formula  theory  remark  valence band step from In0.1875Al0.8125As0.875Sb0.125 to In0.375Ga0.625As0.8125Sb0.1875 [eV]
In0.375Ga0.625As0.8125Sb0.1875/In0.1875Al0.8125As0.875Sb0.125, pseudomorphic on InP(001)  ML-HSE06 + SOC  this method failed a lab check  0.44